Q: What does ML-HSE give for Ho2N (space group Pbcn) (remark: 4f levels left out)?
A: The predicted band gap is 0.0 eV.

Task: estimate the ML-HSE result for CsTl2PaTe4 (space group P2/m).
Answer: predicted band gap 1.0 eV

Task: estimate the ML-DD-RSH-CAM with spin-orbit coupling result for Be2Ga4Sn2PN7 (space group Pmm2).
Answer: predicted band gap 2.6 eV

Task: estimate the ML-HSE result for Cu3InTiTe4 (space group P21/m).
Answer: predicted band gap 1.1 eV

Q: What does ML-HSE give for Sr3Lu2ZnO9 (space group P-3m1)?
A: The predicted band gap is 0.0 eV.

Q: What does ML-HSE give for Nb3Ni4Ge4 (space group Immm)?
A: The predicted band gap is 0.0 eV.

Q: What does ML-HSE give for Sr2InGaO5 (space group P2/c)?
A: The predicted band gap is 3.6 eV.

Q: What does ML-HSE give for TlPbAlF6 (space group Imma)?
A: The predicted band gap is 5.7 eV.

Task: estimate the ML-DD-r2SCANH with spin-orbit coupling result for LaCuO4 (space group Cmc21).
Answer: predicted band gap 1.9 eV

Task: estimate the ML-HSE result for EuSrY4Re8O24 (space group Pm).
Answer: predicted band gap 0.6 eV

Q: What does ML-HSE give for Cu2ZnO3 (space group I-4m2)?
A: The predicted band gap is 2.7 eV.

Q: What does ML-HSE give for PZT 40/60 (space group Cm)?
A: The predicted band gap is 3.6 eV.

Task: estimate the ML-HSE result for Sc4InN5 (space group P3m1).
Answer: predicted band gap 0.9 eV

Q: What does ML-HSE give for La6Zn28GeAs14Se12 (space group Pmmn)?
A: The predicted band gap is 0.3 eV.

Q: What does ML-G0W0 with spin-orbit coupling give for Zr(NH3)F4 (space group P-1)?
A: The predicted band gap is 9.5 eV.

Q: What does ML-GW (G0W0@r2SCAN) give for CH3CeO7S (space group P41)?
A: The predicted band gap is 4.9 eV.

Q: What does ML-HSE give for Sr3Ti3V2O16 (space group P1)?
A: The predicted band gap is 3.5 eV.

Q: What does ML-HSE give for Ba3TlZn4As5 (space group I-42d)?
A: The predicted band gap is 0.6 eV.

Q: What does ML-HSEsol give for Hf3TiNi4O12 (space group R3m)?
A: The predicted band gap is 4.2 eV.

Task: estimate the ML-HSE result for Cs3RbTe2 (space group P-4m2).
Answer: predicted band gap 2.5 eV

Q: What does ML-G0W0 with spin-orbit coupling give for Be4Hg2Sb3As3P6 (space group Pmm2)?
A: The predicted band gap is 0.8 eV.

Task: estimate the ML-HSE result for Ag2ZnPtS4 (space group P21/c).
Answer: predicted band gap 1.2 eV

Q: What does ML-HSE give for Rb4ScIn3Te8 (space group Cc)?
A: The predicted band gap is 2.3 eV.

Q: What does ML-HSE give for Cs24Al7NbO28 (space group P1)?
A: The predicted band gap is 2.9 eV.